Values estimated by a neural network (not first-principles results):

When glassy Ge40S32Te28 is calculated with an ML model of a learned potential, the density is 4.22 g/cm³. We ran an ML model of a learned potential on glassy Y0.55Si0.41Al0.04O1.42N0.19 and found that its density is 4.15 g/cm³.